Properties predicted by machine learning for possibly hypothetical materials (not calculations).

ML-r2SCAN, from the Fermi surface predicts that trigonal Ba4Ca12Cd4RePd3 in #156 has an average plasma frequency of 1.66 eV.
ML-r2SCAN predicts that La3Co4Ge4 in I-43m has an intraband plasma frequency of 1.66 eV.
ML-r2SCAN predicts that tetragonal La2Ru4Sn3Sb in #115 has an intraband plasma frequency of 3.06 eV.
ML-r2SCAN+rVV10 gives orthorhombic Sr8Y3In6Te5 in #47 an intraband plasma frequency of 1.90 eV.
ML-r2SCAN predicts that orthorhombic CaAgGa3 in #63 has an intraband plasma frequency of 5.35 eV.
ML-r2SCAN predicts that tetragonal USiSe in #139 has an intraband plasma frequency of 2.29 eV.
ML-r2SCAN gives Ni2BiSb in P21/c an intraband plasma frequency of 4.38 eV.
ML-r2SCAN gives Y2PdGa6 in Fm-3m an intraband plasma frequency of 4.20 eV.
ML-r2SCAN predicts that orthorhombic Zn2Ag3In3 in #71 has an intraband plasma frequency of 7.77 eV.
ML-r2SCAN+rVV10 gives PdAu2Bi2Sb2 in C2/m an intraband plasma frequency of 5.57 eV.
ML-r2SCAN gives cubic Lu3CoCu2 in #221 an intraband plasma frequency of 4.36 eV.
ML-r2SCAN predicts that orthorhombic Ba2RuIrIn4 in #38 has an intraband plasma frequency of 3.24 eV.
ML-r2SCAN+rVV10 gives orthorhombic Ba6Ni2Ge in #69 an intraband plasma frequency of 1.99 eV.
ML-r2SCAN gives tetragonal HfFeMn in #107 an intraband plasma frequency of 3.95 eV.
ML-r2SCAN gives tetragonal Hf4MgN5 in #87 an intraband plasma frequency of 6.16 eV.
ML-r2SCAN predicts that tetragonal SrLa7Be16Ga12Pd4 in #115 has an intraband plasma frequency of 3.03 eV.
ML-r2SCAN predicts that rhombohedral Sc4MgTa2Cu in #166 has an intraband plasma frequency of 2.86 eV.
ML-r2SCAN gives tetragonal Ho3In15Cu2Ni2Rh3 in #123 an intraband plasma frequency of 4.01 eV.
ML-r2SCAN predicts that orthorhombic CaFeCoB6 in #44 has an intraband plasma frequency of 1.75 eV.
ML-r2SCAN predicts that Hf2In7Cu9Sn4 in Pmmn has an intraband plasma frequency of 3.79 eV.
ML-r2SCAN predicts that trigonal MnNb3Si2Mo15 in #143 has an intraband plasma frequency of 3.10 eV.
ML-r2SCAN gives monoclinic Co2Ni5Pt2 in #12 an intraband plasma frequency of 5.33 eV.
ML-r2SCAN+rVV10 predicts that Sc5InS4 in I4/m has an intraband plasma frequency of 3.53 eV.
ML-r2SCAN+rVV10 gives monoclinic Al2Ni4Se9S3 in #12 an intraband plasma frequency of 1.56 eV.
ML-r2SCAN predicts that Ta3Mn5Al4Si7 in I4/mmm has an intraband plasma frequency of 1.95 eV.
ML-r2SCAN predicts that orthorhombic Au4InBi in #63 has an intraband plasma frequency of 5.31 eV.
ML-r2SCAN gives orthorhombic SrLaAl2Ge in #63 an intraband plasma frequency of 2.52 eV.
ML-r2SCAN gives monoclinic Co4HgP in #15 an intraband plasma frequency of 3.07 eV.
ML-r2SCAN predicts that NdMgNi4 in F-43m has an intraband plasma frequency of 3.28 eV.
ML-r2SCAN gives orthorhombic ZrPa2F11 in #72 an intraband plasma frequency of 0.37 eV.
ML-r2SCAN predicts that orthorhombic Y2RhGe3 in #69 has an intraband plasma frequency of 2.52 eV.
ML-r2SCAN gives tetragonal La5FeCuPt in #123 an intraband plasma frequency of 3.20 eV.